Surrogate-model predictions

We ran ML-estimated r²SCAN+rVV10 on cubic In2O3 (110) on an orthorhombic Si2CN4 (100) substrate and found that its work of separation W_sep is 1.55 J/m^2. We ran ML-estimated r²SCAN+rVV10 on Im-3m W(110) on Fm-3m KBr(100) (remark: this method failed a lab check: work of separation) and found that its work of separation W_sep is 0.36 J/m^2. When Pnnm Zr2Se(010) on Cmce CoGe2(110) is calculated with ML-estimated r²SCAN+rVV10, the work of separation W_sep is 3.03 J/m^2. We ran ML-estimated r²SCAN+rVV10 on cubic ZrRh3 (100) on an α-CaF2 (110) substrate (remark: this method failed a lab check: work of separation) and found that its work of separation W_sep is 0.93 J/m^2. We ran ML-estimated r²SCAN+rVV10 on the Ti (0001)/TiSi (001) (FeB structure) interface (remark: this method has passed no lab check, and failed one on pairs that react) and found that its work of separation W_sep is 4.24 J/m^2. When B2 LiTl (100) on a tetragonal Ti4O5 (100) substrate is calculated with ML-estimated r²SCAN+rVV10, the work of separation W_sep is 1.56 J/m^2. We ran ML-estimated r²SCAN+rVV10 on the Re (0001)/CaF2 (111) (fluorite structure) interface (remark: this method failed a lab check: a work of adhesion's change between two substrates) and found that its work of separation W_sep is 0.55 J/m^2. When P4/mbm Nb3Si2(100) on P63/mmc Ho(10-10) is calculated with ML-estimated r²SCAN+rVV10, the work of separation W_sep is 3.36 J/m^2. When 3C-Ag (100) on a body-centered cubic W (110) substrate is calculated with ML-estimated r²SCAN+rVV10, the work of separation W_sep is 3.1 J/m^2. We ran ML-estimated r²SCAN+rVV10 on ζ-Fe2N-type W2C (010) on a trigonal Pr2O2Se (0001) substrate (remark: this method failed a lab check: work of separation) and found that its work of separation W_sep is 2.32 J/m^2. When Pbca ZnSb(100) on R-3m Ba2NF(10-14) is calculated with ML-estimated r²SCAN+rVV10, the work of separation W_sep is 0.96 J/m^2. We ran ML-estimated r²SCAN+rVV10 on face-centered cubic Pb (111) on a tetragonal TiAl3 (112) substrate and found that its work of separation W_sep is 1.52 J/m^2. We ran ML-estimated r²SCAN+rVV10 on cubic Laves phase YRh2 (100) on a hexagonal ZnO (10-10) substrate (remark: this method failed a lab check: work of separation) and found that its work of separation W_sep is 2.7 J/m^2. We ran ML-estimated r²SCAN+rVV10 on hexagonal GaN (10-10) on a 6H SiC (0001)A substrate and found that its work of separation W_sep is 3.88 J/m^2. When body-centered cubic Mo (110) on a tetragonal Ti2N (110) substrate is calculated with ML-estimated r²SCAN+rVV10, the work of separation W_sep is 4.01 J/m^2. When rhombohedral La4Ti3O12 (0001) on a trigonal CaCd2Sb2 (0001) substrate is calculated with ML-estimated r²SCAN+rVV10, the work of separation W_sep is 0.72 J/m^2.